All values below are estimates from a machine-learned model of what the named method would give, not calculations or measurements. Some random noise has been added.

For the interface segregation energy (referenced to the dopant inside the semiconductor, negative if the best interface site attracts it) for an extra Au atom between lattice sites at the interface between Zr2Si (relaxed from COD 2310931) and Ge(111) (remark: an idealized interface), the ML-estimated r2SCAN value is -3.19 eV.
With ML-estimated HSE06, the binding energy (drop in energy from two distant neutral defects to one neutral pair) for rock-salt MgO with Cu at a site normally held by Mg sitting right next to Te on the O sublattice is about 1.7 eV.
For the 1NN complex of substitutional Mn on the Ge site with the Mo_i defect in Ge (Fd-3m), the binding energy (energy released when two neutral defects form a neutral pair) at the ML-estimated HSE06 level of theory is 2.7 eV.
This section concerns the defect formed when the Zn vacancy captures an interstitial Al atom in ZnSe (F-43m), whose neutral binding energy (referenced to the two isolated neutral defects, positive if pairing is favoured) in ML-estimated HSE06 is 5.6 eV.
System: the Bi(0001)/Sc-ended aluminium diboride-type ScB2(0001) interface with Cr at 1 monolayer coverage (remark: this method has passed no lab check, and failed one on pairs that react); functional: ML-estimated r2SCAN+rVV10; work of separation after relaxation: 2.1 J/m2.
Modelling interstitial Na at the Ge(001) face beneath a layer of Zr (remark: an idealized interface) with ML-estimated r2SCAN, one finds that the solute segregation energy (energy with the dopant at its preferred interface site less that with it in the semiconductor) is -1.9 eV.
For reference, the ML-estimated HSE06 binding energy (drop in energy from two distant neutral defects to one neutral pair) for monolayer MoS2 containing C occupying one S site and the N_S substitutional defect as nearest neighbours is about 1.40 eV.
At the ML-estimated r2SCAN+rVV10 level, the relaxed work of separation (cost per unit area of detaching the film, with the impurity on the more favourable face) for the Cu3Au(111)/IrO2(110) (rutile structure) interface after the addition of an amount of C equivalent to 0.35 ML (remark: this method has passed no lab check, and failed one on pairs that react) is about 1.9 J/m2.
With ML-estimated r2SCAN, the relaxed film-substrate work of separation for K(110)/rock salt-type TiN(110) with 3.5e14 B atoms per square centimetre between film and substrate (remark: not checked against measurements) is 0.5 J/m².
As for substitutional Bi on the Si site next to the Sb-on-Si substitution in SiGe, ordered as zinc blende (the real alloy is random), the binding energy (energy released when two neutral defects form a neutral pair) with ML-estimated HSE06 comes out at 0.2 eV.
For an interface between amorphous Zr0.7La0.3O1.85 and Si(001) containing Mg occupying one Si site (remark: an idealized interface; a learned potential made the glass), the energy of segregation (dopant at the optimal interface site minus dopant in the semiconductor) at the ML-estimated r2SCAN level of theory is -1.66 eV.
Note on an extra F atom between lattice sites directly beside the F interstitial in silicon: pair binding strength (energy by which the neutral pair lies below its separate neutral constituents) with ML-estimated HSE06 is 1.40 eV.
With the ML-estimated r2SCAN functional, the relaxed separation work for the CuAu(101)/TiSi(210) (FeB structure) interface with 9.6e14 atoms/cm² of S (remark: not checked against measurements) works out to about 0.5 J/m2.
For a single Li atom replacing In adjacent to a single Mn interstitial in InGaAs2, the ML-estimated HSE06 defect binding energy (pair and separate parts all uncharged, positive means bound) is 2.2 eV.
Based on ML-estimated HSE06, the binding energy (separated minus paired, all defects neutral) for Cl at a site normally held by F paired with an empty Ca lattice site at nearest-neighbour distance in fluorite CaF2 is estimated at 1.42 eV.
The ML-estimated HSE06 number for the defect-defect binding energy of the Zr-on-Ge substitution with Na substituting for Si as its nearest neighbour in SiGe (remark: all defects neutral) is 2.65 eV.
